We used a machine-learned model to estimate what the named method would give for every value below; these are not calculations or measurements. Some random noise has been added.

Based on ML-predicted DFT (r2SCAN), the segregation energy (best interface site versus semiconductor bulk, negative values favour pile-up) for the Na_i defect where TiPt3 meets Si(111) (remark: an idealized interface) is estimated at -2.3 eV.
Note on interstitial Hf next to interstitial Pd in zinc-blende SiGe (F-43m, an ordered alloy): binding energy (positive if they attract) (between neutral defects) with ML-predicted hybrid DFT (HSE06) is 1.3 eV.
Based on ML-predicted hybrid DFT (HSE06), the sequential binding energy (energy with which the preformed neutral cluster holds one further neutral interstitial) for a dopant-vacancy complex of composition B3V in diamond-cubic germanium after capturing an extra S atom between lattice sites is estimated at 4.5 eV.
The relaxed work of separation (impurity left on the energetically preferred surface) obtained with ML-predicted DFT (r2SCAN) for ZnGa2O4(001) (spinel type) covered first with 2.9e14 atoms/cm² of N and then with Rh(001) (remark: not checked against measurements) is 0.8 J/m2.
Here the interface segregation energy for a single Nb interstitial at the Si(110) face beneath a layer of Cr3Si (remark: an idealized interface) is given by ML-predicted DFT (r2SCAN) as -2.30 eV.
ML-predicted hybrid DFT (HSE06) predicts the binding energy of the complex (isolated defects minus complex) for neutral pair from neutral constituents for Co on C's site next to interstitial Li in C (Fd-3m) to be about 3.99 eV.
Q: What is the ML-predicted DFT (r2SCAN) interfacial dopant segregation energy for the As_Si substitutional defect at the interface of NbAu2 on Si(111) (remark: an idealized interface)? A: -0.5 eV.
For interstitial Au next to interstitial Cu in zinc-blende SiGe (F-43m, an ordered alloy), the ML-predicted hybrid DFT (HSE06) pairing energy (> 0 is attractive) for neutral defects is 1.02 eV.
ML-predicted hybrid DFT (HSE06) | the antimony–palladium complex (Sb_P–Pd_i) in ZB indium monophosphide | binding energy (positive if they attract) (between neutral defects) | about 0.75 eV
The table lists the ML-predicted r²SCAN+rVV10 film-substrate work of separation (including relaxation, with the impurity remaining on the surface where it is more stable) for Co(0001)/PtCoO2(01-12) (delafossite type) with S at a coverage of 0.69 ML between film and substrate (remark: this method has passed no lab check, and failed one on pairs that react) as about 0.9 J/m2.
